ScTaSnC (P63mc)
functional: ML-r2SCAN meta-GGA
reflectivity at 550 nm: 47.6 %

Zr4InC2S (P-6m2)
functional: ML-r2SCAN meta-GGA
reflectivity at 550 nm: 46.1 %

Sc4CS3 (Pnnm)
functional: ML-r2SCAN meta-GGA
reflectivity at 550 nm: 22.9 %

Ba2Sr4Sn3F2 (I4/mmm)
functional: ML-r²SCAN+rVV10
reflectivity at 550 nm: 38.0 %